Estimated by a model fitted to DFT

compound & space group & case & method & result \\
\hline
α-Al2O3 & R-3c & Te-on-O substitution in the first coordination shell of an extra F atom between lattice sites & surrogate HSE06 & binding energy (positive if they attract) (Te_O(+2) + F_i(0) → Te_O–F_i(+2)) 2.04 eV \\
hexagonal La2O3 & P-3m1 & substitutional Cl on the O site adjacent to substitutional Sr on the La site & estimated HSE06 & binding energy associated with Cl_O(-1) + Sr_La(-1) → Cl_O–Sr_La(-2) 0.23 eV \\
wurtzite GaN & P63mc & nearest-neighbor pair of a Mn_i interstitial and Fe in place of one Ga atom & estimated HSE06 & energy gain upon Fe_Ga(0) + Mn_i(+3) → Fe_Ga–Mn_i(+3) 0.24 eV \\
litharge-type SnO & - & nearest-neighbour pair of an interstitial Co atom and the Cu_Sn substitutional defect & ML-predicted HSE06 & binding energy (positive if they attract) (Fermi level at the valence band's top) 0.77 eV \\
4H-silicon carbide & - & complex formed by F incorporated on the C sublattice and vanadium incorporated on the C sublattice & ML-estimated HSE & binding energy (positive if they attract) (F_C(+1) + vanadium_C(+1) → F_C–vanadium_C(+2)) 0.93 eV \\
hafnon (HfSiO4) & - & single N atom replacing O next to the Sr-on-Hf substitution & ML-predicted HSE06 & stabilization energy of the pair in N_O(-1) + Sr_Hf(-2) → N_O–Sr_Hf(-3) -1.18 eV \\
Si2N2O & Cmc21 & Al_Si substitution paired with niobium substituting for silicon & surrogate HSE06 & binding energy of the -2 complex -0.58 eV \\
wurtzite AlN & - & single Mn atom replacing Al paired with the In_Al substitutional defect at nearest-neighbour distance & surrogate HSE06 & binding energy (Fermi level at mid-gap) -0.02 eV \\
HfZrO4 & Pc & As on Zr's site next to P on O's site, an ordered alloy & ML-estimated HSE06 & E_B (neutral) 3.22 eV \\
α-quartz SiO2 & - & Lu_Si-Te_O complex & estimated HSE06 & binding energy (Fermi level at the valence band's top) 4.73 eV \\
monoclinic ZrO2 & P21/c & Al on Zr's site next to W on Zr's site & ML-predicted HSE06 & complex binding energy with E_F at mid-gap 0.74 eV \\
tetragonal SrTiO3 & - & Zn replacing a Ti atom beside a Be atom occupying a Ti site & ML-estimated HSE06 & binding energy (positive if they attract) (Be_Ti(0) + Zn_Ti(0) + h⁺ → Be_Ti–Zn_Ti(+1)) 0.97 eV \\
monoclinic HfO2 & P21/c & P-on-O substitution paired with the H interstitial at nearest-neighbour distance & ML-estimated HSE06 & equilibrium binding energy at mid-gap 1.1 eV \\
2H-MoS2 & - & Cl on S's site next to O on S's site & ML-HSE06 & binding energy with pair and constituents neutral 0.17 eV \\
zircon, ZrSiO4 & - & complex of La at a Si site and O substituting for Zr & ML-HSE06 & binding energy with the Fermi level at the valence band's top 1.01 eV \\
bixbyite In2O3 & - & nearest-neighbour pair of the Ca_In substitutional defect and La at a site normally held by In & ML-estimated HSE06 & complex binding energy for total charge -1 0.04 eV \\